Surrogate-model predictions

Q: What does estimated r2SCAN+rVV10 give for VIr3 (100) deposited on Tm (10-10)?
A: The work of separation W_sep is 4.86 J/m2.

Q: What does estimated r2SCAN+rVV10 give for Hf3Te2 (001) deposited on t-ZrO2 (001) (remark: this method failed a lab check: work of separation)?
A: The work of separation W_sep is 0.51 J/m2.